Machine-learning estimates for known or invented materials.

We ran ML-r2SCAN on the orthorhombic tungsten(VI) dichloride dioxide (010) surface (Pmc21) and found that its predicted forbidden gap width at the crystal surface is 2.32 eV.
When the orthorhombic strontium stannate (131) surface (C2221) is calculated with ML-r2SCAN+U, the predicted forbidden gap width at the crystal surface is 2.18 eV.
We ran ML-r2SCAN on the tetragonal diphosphorus pentoxide (100) surface (P41212) and found that its predicted forbidden gap width at the crystal surface is 4.58 eV.
When the tetragonal Al2Be3SiS8 (120) surface (P-4) is calculated with ML-r2SCAN, the predicted forbidden gap width at the crystal surface is 2.28 eV.
We ran ML-r2SCAN on the (0001) surface of Gd2O2Se (P-3m1) and found that its predicted forbidden gap width at the crystal surface is 2.43 eV.
When the trigonal LaYP2O8 (01-12) surface (P-3m1) is calculated with ML-r2SCAN, the predicted forbidden gap width at the crystal surface is 4.06 eV.
We ran ML-r2SCAN+rVV10 on the (100) surface of Ba3SbN (C2/m) and found that its predicted forbidden gap width at the crystal surface is 0.77 eV.
We ran ML-r2SCAN+rVV10 on a (110) slab of tetragonal In2SnTe (indium tin telluride) (I-42d) and found that its predicted forbidden gap width at the crystal surface is 0.06 eV.